Machine-learning estimates, not calculations

compound & symmetry & case & method & remark & result \\
\hline
α-Al2O3 & R-3c & interstitial H atom paired with substitutional Cd on the Al site at nearest-neighbour distance & estimated HSE06 & shallow levels aren't counted & transition level for +1/0 relative to the VBM 0.57 eV \\
fluorite CaF2 & - & Sc_Ca-Cl_i complex & ML-predicted HSE06 & - & binding energy evaluated at the conduction band's bottom 0.11 eV \\
wurtzite AlN & - & H_i defect adjacent to substitutional As on the Al site & ML-predicted HSE06 & - & complex binding energy for total charge +3 -1.14 eV \\
SiC & - & F_Si–V_Si complex carrying total charge -1, 4H & surrogate r2SCAN & - & migration energy 6.15 eV \\
ZrSiO4 & I41/amd & +2 state of mobile interstitial Ba, zircon-type & ML-estimated r2SCAN & - & hopping barrier for long-range diffusion 0.48 eV \\
cubic Y2O3 & - & Fe_i-K_i pair & estimated HSE06 & - & binding energy of the pair in charge state 0 0.35 eV \\
alpha-quartz SiO2 & - & 1NN complex of an interstitial Li atom with a single P atom replacing Si & ML-HSE06 & - & binding energy associated with P_Si(+1) + Li_i(+1) → P_Si–Li_i(+2) -1.33 eV \\
SnO2 & - & S(i) carrying total charge 0, rutile & estimated HSE06 & - & migration energy 0.61 eV \\